Surrogate-model predictions

ML-estimated r2SCAN+rVV10 run on IrO2(110)/ZrMo2(111) junction finished: ideal work of separation = 5.13 J m-2
ML-estimated r2SCAN+rVV10 run on TaS3(10-1)/V3Sb(110) junction finished: ideal work of separation = 3.88 J m-2
ML-estimated r2SCAN+rVV10 run on HfH2(112)/KLaTe2(0001) junction (remark: this method failed a lab check: work of separation) finished: ideal work of separation = 0.49 J m-2
ML-estimated r2SCAN+rVV10 run on C2/c Cu6Sn5(001) on Pm-3m K3OI(100) (remark: this method failed a lab check: work of separation) finished: ideal work of separation = 1.21 J m-2
ML-estimated r2SCAN+rVV10 run on SrTiN2(001)/La3TaO7(100) junction finished: ideal work of separation = 0.97 J m-2
ML-estimated r2SCAN+rVV10 run on hexagonal CdS(11-20)/TiP2S6(110) junction finished: ideal work of separation = 0.26 J m-2
ML-estimated r2SCAN+rVV10 run on CrO2(110)/Cu2CdSiTe4(001) junction (remark: this method failed a lab check: work of separation) finished: ideal work of separation = 0.95 J m-2
ML-estimated r2SCAN+rVV10 run on Ag3PS4(100)/Rb2PtCl6(110) junction finished: ideal work of separation = 0.3 J m-2
ML-estimated r2SCAN+rVV10 run on Sr(0001)/LuNbO4(010) junction (remark: this method failed a lab check: work of separation) finished: ideal work of separation = 0.93 J m-2
ML-estimated r2SCAN+rVV10 run on BaAg5(0001)/Pt3Te4(0001) junction finished: ideal work of separation = 1.09 J m-2
ML-estimated r2SCAN+rVV10 run on Cu3Au(100)/PrPt2(100) junction finished: ideal work of separation = 3.25 J m-2
ML-estimated r2SCAN+rVV10 run on Ru2Si(100)/TiSi2(010) [Cmcm] junction finished: ideal work of separation = 5.19 J m-2